Estimated by a model fitted to DFT

Task: estimate the ML-estimated HSE06 result for the Ca$_{Hf}$–Re$_{Hf}$ center in baddeleyite-type HfO$_2$.
Answer: pair binding energy for neutral pair from neutral constituents (> 0 is attractive) 4.97 eV